Properties predicted by machine learning for possibly hypothetical materials

hexagonal GaN(11-20) covered by trigonal Te(10-10)
functional: ML-r2SCAN+rVV10 with HSE06 band edges
VBO (Te relative to GaN): 1.61 eV

rhombohedral LaNbGa13Mo (R-3m)
functional: ML-r²SCAN
unscreened plasma frequency: 3.45 eV

rhombohedral Hf2Mg3Ta4N9 (R3c), (11-23)-oriented surface
functional: ML-r²SCAN
surface energy: 2.10 J m⁻²

tetragonal La7SnBi2N2 (I4/mmm)
functional: ML-r2SCAN+rVV10
B_0: 65 GPa

Cu2CoGeTe2Se2 (C2), at 300 K
functional: ML-r2SCAN+rVV10
monoisotopic lattice thermal conductivity: 6.5 W/(m·K)

Br dissolved in Al at 450 K
functional: ML-r²SCAN
grain boundary segregation free energy: -1.65 eV

Co2Si/diamond(001) stack
functional: ML-r2SCAN with HSE06 band edges
remark: this method failed a lab check
Schottky barrier height for electrons: 4.42 eV

MoO(SeO4) (P312)
functional: ML-HSE
predicted bandgap energy: 3.23 eV

tetragonal CoF2(100) covered by hexagonal Na3P(0001)
functional: ML-r2SCAN+rVV10 with HSE06 band edges
VBO (Na3P relative to CoF2): 2.84 eV

amorphous arsenic-tellurium-selenium (47 at.% As, 23 at.% Te and 30 at.% Se)
functional: ML-HSE
remark: a learned potential made the glass
predicted gap without tail states: 1.72 eV

PbSe (Fm-3m), Pb and Se on each other's sites, charge: 0
functional: ML-r2SCAN+rVV10
energy cost of swapping two nearby atoms: 4.10 eV

tetragonal Hg2(HF)2(HF2)2(PF6)F (P4_122)
functional: ML-HSE
predicted bandgap energy: 4.87 eV

tetragonal Sc2V2C3 (P4/mmm), (104)-oriented surface
functional: ML-r²SCAN
work function: 3.75 eV

Fm-3m LaSe(100) on R-3c Cr2O3(0001)
functional: ML-r2SCAN+rVV10 with HSE06 band edges
remark: this method failed a lab check
Schottky barrier height for electrons: 1.24 eV

rhombohedral InHf4P3 (R3m)
functional: ML-DFT-LDA
E_form: -1.12 eV/atom

monoclinic NaTlH2C3O5 (P2_1/c)
functional: ML-r2SCAN+rVV10
E_form: -1.16 eV/atom

amorphous Si0.4Hf0.6O2/SiGe heterojunction
functional: ML-r2SCAN with hybrid band edges
remark: a learned potential made the glass; this method failed a lab check
conduction band discontinuity (barrier for electrons): 2.47 eV

orthorhombic B3As2P (Imm2), V_B migration, ion charge: 3, path: the easiest
functional: ML-r2SCAN on a learned potential's paths
activation energy for migration: 3.33 eV

hexagonal Pt (P6_3/mmc), Ti in dilute solid solution
functional: ML-r²SCAN
solution enthalpy referenced to the pure solute element: -4.04 eV

orthorhombic Cu4Ag21Pd6S8 (Imm2)
functional: ML-r²SCAN
E_form: -0.13 eV/atom

monoclinic Ga2SiO5 (P2_1/m), Ti incorporated on the Si sublattice (TiSi), at the chemical potential limit most favorable to the defect
functional: ML-r2SCAN with HSE06 band edges
remark: further charges may be stable
formation energy for E_F in the middle of the band gap: 0.78 eV

amorphous gallium-yttrium-sulfur (44 at.% Ga, 14 at.% Y and 42 at.% S)
functional: ML-r2SCAN+D3
remark: a learned potential made the glass
predicted gap without tail states: 2.28 eV

tetragonal CuAlS2(110)/cubic IrSb3(110) junction, lattice match 2
functional: ML-r2SCAN+rVV10
remark: this method failed a lab check
W_sep: 0.84 J m⁻²

rhombohedral CsAcS2 (R-3m)
functional: ML-r²SCAN
clamped-ion dielectric permittivity ε(∞): 4.18

rhombohedral GaGeTe(0001) covered by cubic CaO(100), lattice match 2
functional: ML-r2SCAN+rVV10 with HSE06 band edges
VBO (CaO relative to GaGeTe): -0.74 eV

cubic CdSr3S4 (P-43m), (210)-oriented surface, from the bulk band edges
functional: ML-HSE
ionization energy: 5.39 eV

Ca7ScCo4 (P-3m1)
functional: ML-PBEsol + spin-orbit coupling
electrical resistivity at 300 K: 56 μΩ cm

monoclinic Hf3ZnC2Bi (C2/m)
functional: ML-r²SCAN
E_form: -0.65 eV/atom

largely disordered LuW on amorphous ZrO2 with 4.5 O/nm² between them
functional: ML-r²SCAN
remark: a learned potential made the glass; this method failed a lab check
EWF: 3.48 eV

crystalline WC on amorphous HfSiO4
functional: ML-r²SCAN
remark: a learned potential made the glass
work of adhesion W_ad for rigid separation: 0.84 J m⁻²

rhombohedral AlNp6O12 (R-3), neutral Al-site vacancy (VAl), at the Al-rich extreme
functional: ML-r²SCAN
formation enthalpy: 5.33 eV

triclinic BaSr2Pt3Cl6F12 (P-1)
functional: ML-HSE
clamped-ion dielectric permittivity ε(∞): 2.91